Machine-learning estimates, not calculations

Fm-3m NbN(100) on I4/mmm SrGa4(112); ML-predicted r²SCAN+rVV10; work of separation: 1.44 J/m²
tetragonal MgF2(101) covered by hexagonal Be(10-10); ML-predicted r²SCAN+rVV10 (remark: this method failed a lab check: work of separation); work of separation: 0.73 J/m²
face-centered cubic Pt(110) covered by TaN(10-11) [P-6m2]; ML-predicted r²SCAN+rVV10; work of separation: 5.5 J/m²
cubic NbRuSb(110) covered by cubic Fe(110); ML-predicted r²SCAN+rVV10 (remark: this method failed a lab check: work of separation); work of separation: 3.83 J/m²
F-43m AlSb(110) on I-43d Th3P4(110); ML-predicted r²SCAN+rVV10; work of separation: 1.19 J/m²
orthorhombic MoO3(100) covered by cubic ScAs(100); ML-predicted r²SCAN+rVV10 (remark: this method failed a lab check: work of separation); work of separation: 1.33 J/m²
rhombohedral PdCoO2(0001) covered by CsCl-type HoRh(111); ML-predicted r²SCAN+rVV10; work of separation: 4.57 J/m²
rhombohedral CuRhO2(10-11) covered by cubic Ir(100); ML-predicted r²SCAN+rVV10 (remark: this method failed a lab check: work of separation); work of separation: 3.05 J/m²
cubic PbSe(100) covered by tetragonal InBi(001); ML-predicted r²SCAN+rVV10 (remark: this method failed a lab check: work of separation); work of separation: 0.37 J/m²
interface between Be(0001) and Nb2C(01−11); ML-predicted r²SCAN+rVV10 (remark: this method has passed no lab check, and failed one on pairs that react); work of separation: 3.62 J/m²
interface between NiAl(110) and MgTiO3(0001); ML-predicted r²SCAN+rVV10 (remark: this method failed a lab check: a work of adhesion's change between two substrates); work of separation: 0.71 J/m²
P6/mmm TiB2(10-11) on P42/mnm CoF2(100); ML-predicted r²SCAN+rVV10 (remark: this method failed a lab check: work of separation); work of separation: 1.46 J/m²
Fm-3m ScSb(100) on P6422 TaSi2(0001); ML-predicted r²SCAN+rVV10; work of separation: 2.06 J/m²
tetragonal YB4(001) covered by orthorhombic Nb5B6(010); ML-predicted r²SCAN+rVV10; work of separation: 5.24 J/m²
hexagonal YSi2(10-10) covered by A15 Cr3Si(100); ML-predicted r²SCAN+rVV10; work of separation: 3.48 J/m²
tetragonal CdAs2(110) covered by orthorhombic BaAg2(121); ML-predicted r²SCAN+rVV10 (remark: this method failed a lab check: work of separation); work of separation: 1.37 J/m²